Estimates, from a fitted model

Each compound, then its ML-estimated Debye characteristic temperature [kelvin]
Mn0.665Al1.995Pd5B2, 302
Ce6Ti4W43, 279
Ir$_{2}$KP$_{2}$, 245
ZnNb, 390
Zn$_{4}$Cr$_{3}$LiO$_{12}$, 409
SrPd$_{1.99}$Si$_{0.01}$As$_{2}$, 287
Hf$_{2}$SN$_{2}$, 407
Be$_{2}$MnSr$_{2}$P$_{2}$O$_{2}$, 376
Mg3Bi2Ge3O12, 391
SiMg, 515
Cu$_{3}$V$_{2}$Ge$_{2}$O$_{12}$, 414
Mg$_{2.99}$Y$_{0.01}$Sb$_{0.8}$Bi$_{1.2}$, 189
ErPt3Al7, 355
cubic Ti$_{2}$Dy$_{2}$S$_{7}$ (Fd$\bar{3}$m), 329
Re$_{2}$GdSiC, 319
cubic Sn$_{6}$Y$_{20}$La$_{3}$ (Fm$\bar{3}$m), 234
Ca2Ni3, 318
La2CdSb5Au5, 179
Co$_{5}$FeZr$_{6}$, 327
LaN3, 319
AgNi$_{2}$S$_{2}$, 267
ZrP$_{1.22}$S$_{0.78}$, 451
La6MoO19Te2W, 324
NbIr2C2, 336
Ni$_{3}$Ba$_{2}$As$_{2}$O$_{2}$, 259
Ag8SeS6 (Pna21), 167
PtLa$_{3}$Sb$_{5}$, 225
AuPtSe$_{2}$, 170
Mn$_{0.25}$Fe$_{0.75}$S, 288
RhTiSc$_{3}$, 256
Ni$_{2}$GeAs, 321
LiTa$_{3}$As$_{4}$O$_{12}$, 320